{"formula": "In0.3125Al0.6875P/In0.3125Al0.6875As0.5625P0.4375 interface grown on AlAs0.5P0.5(001)", "xc": "ML-HSE06+SOC", "predicted second layer's gap [eV]": 1.79}
{"formula": "In0.5Ga0.5As0.125Sb0.875/In0.25Al0.75As0.1875Sb0.8125 interface grown on InP(110)", "xc": "ML-HSE06+SOC", "predicted second layer's gap [eV]": 0.95}
{"formula": "GaAs0.0625Sb0.9375/MgS on InAs(110)", "xc": "ML-HSE06+SOC", "predicted second layer's gap [eV]": 2.93}
{"formula": "Zn0.25Cd0.75S/In0.375Al0.625As interface grown on Ge(110)", "xc": "ML-HSE06+SOC", "predicted second layer's gap [eV]": 1.49}
{"formula": "AlAs0.875Sb0.125/ZnSe0.9375Te0.0625 interface grown on Ge(110)", "xc": "ML-HSE06+SOC", "predicted second layer's gap [eV]": 2.20}
{"formula": "Hg0.125Cd0.875S/In0.5Al0.4375Ga0.0625As interface grown on InP(001)", "xc": "ML-HSE06+SOC", "predicted second layer's gap [eV]": 1.30}
{"formula": "Si0.09375Ge0.90625/Si0.8125Ge0.1875 interface grown on Si(001)", "xc": "ML-HSE06+SOC", "predicted second layer's gap [eV]": 0.97}
{"formula": "Si0.5625Ge0.4375/Ge interface grown on Hg0.4375Cd0.5625S(001)", "xc": "ML-HSE06+SOC", "predicted second layer's gap [eV]": 0.369}
{"formula": "ZnS0.1875Te0.8125/AlAs0.5625Sb0.4375 interface grown on InP(001)", "xc": "ML-HSE06+SOC", "predicted second layer's gap [eV]": 1.57}
{"formula": "In0.1875Al0.125Ga0.6875As0.75P0.25/In0.1875Al0.5625Ga0.25As interface grown on GaAs(001)", "xc": "ML-HSE06+SOC", "predicted second layer's gap [eV]": 1.83}
{"formula": "In0.1875Ga0.8125As0.3125P0.6875/GaAs on GaSb(001)", "xc": "ML-HSE06+SOC", "predicted second layer's gap [eV]": 0.285}
{"formula": "Al0.25Ga0.75As/Al0.875Ga0.125As0.8125Sb0.1875 interface grown on GaAs(001)", "xc": "ML-HSE06+SOC", "predicted second layer's gap [eV]": 1.51}